Neural-network predictions (not calculations)

ML-DFT-r2SCAN gives orthorhombic Al₂ZnGa₂Cu₂W in Amm2, orthorhombic a formation energy from the elements of -0.06 eV atom⁻¹.

ML-r2SCAN+rVV10 gives monoclinic La₂₀Mn₂Sn₅Bi₃Se₁₀ in C2/m, monoclinic a formation energy from the elements of -1.57 eV atom⁻¹.

ML-r2SCAN+rVV10 gives monoclinic GeN₄H₁₀F₆ in P2₁/c, monoclinic a formation energy from the elements of -1.26 eV atom⁻¹.

ML-DFT-r2SCAN predicts that cubic Ti₅CoZn₄ in Im3̄m, cubic has a formation energy from the elements of -0.24 eV atom⁻¹.

ML-DFT-r2SCAN gives tetragonal ordered K₁.₅Na₁.₅Al₂ in P4₂/mnm, tetragonal a formation energy from the elements of 0.05 eV atom⁻¹.

ML-r2SCAN+rVV10 predicts that monoclinic TlCaPSe₄ in P2₁/m, monoclinic has a formation energy from the elements of -0.87 eV atom⁻¹.

ML-DFT-HSE06 predicts that Ba3Al6Si2O16 in P1 has a formation energy from the elements of -3.17 eV atom⁻¹.

ML-r2SCAN+rVV10 predicts that monoclinic Li₄Mo₃Pd₂S₃Br₁₁ in Pm, monoclinic has a formation energy from the elements of -1.04 eV atom⁻¹.

ML-DFT-r2SCAN gives HfZrP in Pnnm a formation energy from the elements of -1.15 eV atom⁻¹.

ML-r2SCAN+U+rVV10 predicts that Mg3CaCl8 in R-3m has a formation energy from the elements of -2.29 eV atom⁻¹.

ML-DFT-r2SCAN gives orthorhombic Sr₂Ni₃Au₄ in Fmmm, orthorhombic a formation energy from the elements of -0.36 eV atom⁻¹.

ML-r2SCAN+rVV10 gives monoclinic Bi₂Mo₃S₃ in P2₁/m, monoclinic a formation energy from the elements of -0.50 eV atom⁻¹.

ML-DFT-r2SCAN predicts that tetragonal Pd₅BiSn in P4/mmm, tetragonal has a formation energy from the elements of -0.34 eV atom⁻¹.

ML-r2SCAN+U gives tetragonal Sr₄MnNi₃F₁₆ in I4/mcm, tetragonal a formation energy from the elements of -3.35 eV atom⁻¹.

ML-DFT-r2SCAN predicts that hexagonal ErV₆Sn₆ in P6/mmm, hexagonal has a formation energy from the elements of -0.26 eV atom⁻¹.

ML-r2SCAN+U gives ZnOsO3 in I4122 a formation energy from the elements of -1.21 eV atom⁻¹.